Note: every value here is a machine-learned estimate of the named method's result; none was calculated or measured. Some random noise has been added.

Estimated relaxed separation energy per unit area for the Ir(111)/V-ended VB2(0001) (aluminium diboride structure) interface with sulfur impurities at 1.1e15 cm⁻² (remark: this method has passed no lab check, and failed one on pairs that react) (ML-estimated r2SCAN+rVV10): 1.1 J m⁻².
Our ML-estimated r2SCAN+rVV10 estimate of the relaxed film-substrate work of separation for IrO2(100) (rutile structure) coated with AgMg(110), with 8.3 atoms/nm² of sulfur at the boundary (remark: this method has passed no lab check, and failed one on pairs that react) is 1.8 J m⁻².
In the ML-estimated DFT (r2SCAN) description of the Zn(0001)/Al2O3(0001) (corundum structure) interface with oxygen at an areal density of 12.8 nm^-2 (remark: not checked against measurements), the work of separation (relaxed separated slabs minus the joined interface, per unit area, with the impurity on its preferred side) is 0.94 J m⁻².
Within the ML-estimated DFT (r2SCAN) approximation, the relaxed adhesion energy (work per area to split the interface, minimized over which surface keeps the impurity) for the Rh(001)-on-ScPO4(100) (zircon structure) interface carrying nitrogen at a coverage of 1/2 ML (remark: not checked against measurements) takes the value 0.4 J m⁻².
Q: What is the ML-estimated r2SCAN+rVV10 impurity-modified work of separation for the Ag(001)/Nb2O5(111) (B-type pentoxide structure) stack with 11.9 atoms/nm² of sulfur between the layers (remark: this method failed a lab check: a work of adhesion's change between two substrates)? A: 0.6 J m⁻².
This section concerns Ti5Si3(10-10) (Mn5Si3 structure) coated with In(101), with an amount of carbon equivalent to 0.45 ML at the boundary (remark: not checked against measurements), whose relaxed interfacial work of separation in ML-estimated DFT (r2SCAN) is about 0.9 J m⁻².
